1. ordered MgGa₀.₇₅Al₀.₂₅ (P4/mmm): ML-DFT-r2SCAN ωp 9.1 eV
2. Ag₄HgGe₂Te₇ (Cc): ML-DFT-r2SCAN (remark: without LO-TO splitting) highest optical phonon frequency at Γ 229 cm-1
3. CuNiCoSnS4 (C2): ML-r2SCAN+rVV10 bulk elastic modulus 79 GPa
4. Ba₂LaSbO₆ (R3̄), Mg on the La site (Mg_La), optimal growth conditions for forming the defect: ML-r2SCAN with HSE06 band edges (remark: further charges may be stable) ΔHf (EF = E_VBM + Eg/2) -0.5 eV
5. amorphous Hf55Sr38Fe7 oxide: ML-r2SCAN+rVV10 (remark: a learned potential made the glass) density 7.1 g cm⁻³
6. FeGa₄Pd₄ (I4/mmm), neutral missing Ga atom (v_Ga), Ga-rich chemical potentials: ML-DFT-r2SCAN formation energy E_f 1.0 eV
7. AgBe₂InTe₄(101) (I4̄2m), from the bulk band edges: ML-r2SCAN+rVV10 ionisation energy 5.2 eV
8. two-layer SnH slab: ML-r2SCAN+rVV10 (remark: this method failed a lab check) W_sep 0.28 J m⁻²
9. Ba15Pa9Fe2Sn4Ge20 (P3), (11-20) surface: ML-DFT-r2SCAN γ_surf 0.8 J m⁻²
10. K₂Li₂PdO₄ (C2/m): ML-DFT-r2SCAN heat of formation -1.4 eV per atom
11. PbSnF₄ (P4/nmm), missing F atom (v_F): ML-DD-RSH-CAM (remark: further charges may be stable) (0/-1) charge transition level above the VBM 4.4 eV
12. Hf2CoPd (Fm-3m), (331) surface: ML-DFT-r2SCAN γ_surf 2.0 J m⁻²
13. LaZn₂ (Imma), neutral missing La atom (v_La), La-rich chemical potentials: ML-DFT-r2SCAN formation energy E_f 2.6 eV
14. La₂₆Ga₁₄O₆₀ glass: ML-DFT-r2SCAN (remark: a learned potential made the glass) ΔE_form -3.1 eV per atom
15. AlIrS₃ (R3̄m), F on the S site (F_S), optimal growth conditions for forming the defect: ML-r2SCAN with HSE06 band edges (remark: further charges may be stable) ΔHf (EF = E_VBM + Eg/2) 2.1 eV
16. MgInAg₂SnAu₃ (P3m1): ML-DFT-r2SCAN estimated energy band gap 0.0 eV
17. La-doped Mo at 550 K: ML-DFT-r2SCAN grain boundary segregation free energy -2.2 eV
18. Cu2MgSnTe4 (I-42m), N on Te's site: ML-DFT-HSE06 (remark: further charges may be stable) (0/-1) charge transition level above the VBM 0.0 eV
19. TbC4SCl13 (I4122): ML-DFT-HSE06 (remark: 4f levels left out) estimated energy band gap 4.4 eV
20. ordered Li₃Mg₁.₅Zn₀.₅AlSn(112̄0) (R3m): ML-DFT-r2SCAN γ_surf 0.7 J m⁻²
21. CaZnAs₂O₇(102̄) (P1̄): ML-DFT-r2SCAN γ_surf 0.6 J m⁻²
22. Ga₂SSe₂ (Cc): ML-DFT-r2SCAN ε∞ (r2SCAN) 6.4
23. Sc₃CoGe₃ (C2/m), Co/Sc site exchange, charge: 0: ML-DFT-r2SCAN ΔE for site exchange of a nearby atom pair 2.6 eV
24. amorphous Ti0.7Al0.3O1.85 on GaN: ML-r2SCAN with hybrid band edges (remark: a learned potential made the glass; this method failed a lab check) conduction band offset (Ti₀.₇Al₀.₃O₁.₈₅ relative to GaN) 0.9 eV